Ba3Sr4Mg (space group Cmmm, no. 65) was studied in ML-r²SCAN, where its predicted bandgap equals 0.00 eV.
Within ML-r²SCAN with HSE06 band edges, ScB2 on β-Ga2O3(100) (remark: this method failed a lab check) is found to have a φBn of 0.13 eV.